Machine-learning estimates, not calculations

| Formula | Space group | Case | Functional | Remark | Result |
|---|---|---|---|---|---|
| LiTaO3 | R3c | migration of interstitial W, rhombohedral, charge +3 | estimated r2SCAN | - | migration energy 2.68 eV |
| α-Al2O3 | - | La replacing an Al atom next to Sn on the Al site | estimated HSE06 | - | Fermi-level-dependent binding energy at the valence band's top -0.4 eV |
| h-BN | - | P substituting for N beside B on the N site | ML-estimated HSE06 | shallow levels aren't counted | transition level above valence band (0/-1) 3.73 eV |
| monoclinic HfO2 | - | oxygen atom at an interstitial site beside a beryllium interstitial | estimated HSE06 | - | fixed-charge binding energy (q = +3) -0.38 eV |
| tetragonal SrTiO3 | I4/mcm | C on Sr's site next to Ta on Ti's site | ML-HSE06 | - | fixed-charge binding energy (q = +4) 0.1 eV |
| diamond-cubic Ge | - | Sb atom occupying a Ge site beside substitutional Ag on the Ge sublattice | surrogate HSE06 | - | binding energy (positive if they attract) (Ag_Ge(-1) + Sb_Ge(+1) → Ag_Ge–Sb_Ge(0)) 0.59 eV |
| ZrO2 | - | interstitial Ru atom in charge state +2, monoclinic | ML-r2SCAN | - | migration enthalpy 3.6 eV |
| bixbyite In2O3 | Ia-3 | single Sc atom replacing In with the Ga-on-In substitution as its nearest neighbour | ML-HSE06 | - | charge-conserving binding energy for Ga_In(0) + Sc_In(+1) → Ga_In–Sc_In(+1) 0.17 eV |
| zinc-blende SiGe | F-43m | first-neighbour pair formed by substitutional Bi on the Ge site and substitutional Ca on the Si site, an ordered alloy | estimated HSE06 | - | E_B (neutral) 1.43 eV |
| crystalline InGaZnO4, with Ga and Zn ordered in rows | - | complex of a single Sr atom replacing In and the Zn-on-Ga substitution at nearest-neighbour separation | estimated HSE06 | - | binding energy (positive if they attract) (Sr_In(0) + Zn_Ga(0) → Sr_In–Zn_Ga(0)) 0.23 eV |
| wurtzite GaN | - | titanium on the gallium site beside niobium in place of one gallium atom | ML-predicted HSE06 | - | defect-pair binding energy for Nb_Ga(+2) + Ti_Ga(+1) → Nb_Ga–Ti_Ga(+3) -0.79 eV |
| 3C-SiC | F-43m | first-neighbour pair formed by the Mg_Si substitutional defect and the In_Si substitutional defect | ML-HSE06 | - | association energy for In_Si(-1) + Mg_Si(-2) → In_Si–Mg_Si(-3) -1 eV |